* hexagonal Zr₃Al₃C₅(0001)/tetragonal CuBSe₂(101), fit 3: ML-r2SCAN+rVV10 (remark: this method failed a lab check) work of separation 1.85 J/m²
* Cu2GeS3 (space group Cc), interstitial C: an ML model of the study of a defect (r2SCAN, against HSE06's band edges) (remark: further charges may be stable) defect's formation energy in mid-gap, under the growth that favours it 3.86 eV
* hexagonal LaPdSb (space group P6₃/mmc, hexagonal), Pd_Sb–Sb_Pd double antisite, charge: 0: ML-r2SCAN+rVV10 energy to exchange two nearby atoms 2.53 eV
* orthorhombic Cr₃GaNi₃Pd (space group Pmmn, orthorhombic): ML-PBEsol shear modulus 88 GPa
* interface of Al₀.₆₂₅In₀.₃₇₅P with In₀.₈₁₂₅Al₀.₀₆₂₅Ga₀.₁₂₅As₀.₂₅P₀.₇₅ on Zn₀.₁₈₇₅Mg₀.₈₁₂₅S(110): ML-HSE06 + spin-orbit coupling (remark: this method failed a lab check) electron barrier from the first layer into the second -0.20 eV
* interface of Ge₀.₂₅Si₀.₇₅ with Ge₀.₄₀₆₂₅Si₀.₅₉₃₇₅ on Ge(001): ML-HSE06 + spin-orbit coupling (remark: this method failed a lab check) electron barrier from the first layer into the second 0.14 eV
* cubic PrH₂(110) on an orthorhombic Cu₂CdSiSe₄(010) substrate: ML-r2SCAN+rVV10 with HSE06 band edges (remark: this method failed a lab check; 4f levels left out) electron barrier 0.16 eV
* tetragonal BaSr₃Cu₈As₂P₆ (space group P4̄m2, tetragonal): ML-r2SCAN energy of formation -0.67 eV/atom
* rhombohedral RaTiO₃ (space group R3m, rhombohedral): ML-r2SCAN+U energy of formation -3.32 eV/atom
* orthorhombic Sn₃GeO₈ (space group Immm, orthorhombic), S interstitial: an ML model of the study of a defect (r2SCAN, against HSE06's band edges) (remark: further charges may be stable) defect's formation energy in mid-gap, under the growth that favours it 1.98 eV
* monoclinic Ta₃Ir₁₂Ge₂ (space group Cm, monoclinic): ML-r2SCAN bulk modulus 302 GPa
* monoclinic BaSr₃Mg₈N₈ (space group P2/m, monoclinic), vacancy on the N sublattice: ML-DD-RSH-CAM (remark: further charges may be stable) transition level above valence band (0/-1) 3.32 eV
* RhSn₂/Si(111), with Hf segregation: ML-r2SCAN with HSE06 band edges (remark: this method failed a lab check) electron barrier 0.48 eV
* triclinic La₆CrGe₂S₁₄ (space group P1, triclinic): ML-r2SCAN bulk modulus 62 GPa
* Fd-3m LaRh2(111) on Pm-3m KNiF3(110): ML-r2SCAN+rVV10 with HSE06 band edges (remark: this method failed a lab check) electron barrier 1.84 eV
* orthorhombic Zr₃GeAs₂W₃Se₆ (space group Pmmm, orthorhombic), Ge_W–W_Ge double antisite, charge: 0: ML-r2SCAN energy to exchange two nearby atoms 3.25 eV
* triclinic Sc₃AsSe₆ (space group P1̄, triclinic), N on the Se site: ML-HSE06 (remark: further charges may be stable) transition level above valence band (0/-1) 0.08 eV
* tetragonal ReMg₂InSe₄ (space group I4̄2m, tetragonal): ML-r2SCAN+rVV10, without spin-orbit coupling, over all directions mean electron mass 0.93 m_e
* BL Bi₂Te₂S: ML-r2SCAN+rVV10 (remark: this method failed a lab check) work of separation 0.289 J/m²
* As-Te-Ge glass (31 at.% Te and 22 at.% Ge, balance As): ML-r2SCAN+rVV10 (remark: a learned potential made the glass) density 5.13 g/cm³
* interface of AlSb₀.₄₃₇₅As₀.₅₆₂₅ with Mg₀.₂₅Zn₀.₇₅Se on InP(001): ML-HSE06 + spin-orbit coupling (remark: this method failed a lab check) electron barrier from the first layer into the second -0.36 eV
* Np4H14F6N2O6P2Mo2 (space group P21/c): ML-r2SCAN+rVV10 hole mass 27.8 m_e
* Pd3Hf on amorphous Al2O3: ML-r2SCAN (remark: a learned potential made the glass; this method failed a lab check) effective work function 4.43 eV
* NaSbO3/SrZrO3 on AgTaO3(001): an ML model of a dielectric-dependent hybrid + spin-orbit coupling (remark: this method failed a lab check) hole barrier from the first layer into the second -0.38 eV
* a-Tm₀.₈Ti₀.₂O₁.₆/GaN: ML-r2SCAN with hybrid band edges (remark: a learned potential made the glass; this method failed a lab check; 4f levels left out) electron barrier 1.39 eV
* trigonal CuSnTeO₆ (space group P321, trigonal): ML-HSE06 electronic permittivity 4.01
* Tc impurity in Al at T = 400 K: ML-r2SCAN free energy of segregation to grain boundaries -0.29 eV
* MnRh2Se4 (space group Fd-3m), temperature: 300: ML-r2SCAN+rVV10 mean lattice thermal conductivity with one isotope of each element at 300 K by the Boltzmann equation in r2SCAN 15.0 W/(m K)
* cubic NaBr(100)/cubic OsSi(110): ML-r2SCAN+rVV10 (remark: this method failed a lab check) work of separation 0.45 J/m²
* tetragonal Pt₁₅IrSn₄(113) surface (space group P4/mmm, tetragonal): ML-r2SCAN work function 5.11 eV
* monoclinic Tl₂InTaS₅ (space group Cc, monoclinic), Pb on the Tl site, growth conditions most conducive to defect formation: ML-r2SCAN+rVV10 with HSE06 band edges (remark: further charges may be stable) formation energy with Fermi level in mid gap 0.01 eV
* monoclinic BiScGeO₅ (space group C2/c, monoclinic): ML-HSE06 predicted band gap 3.93 eV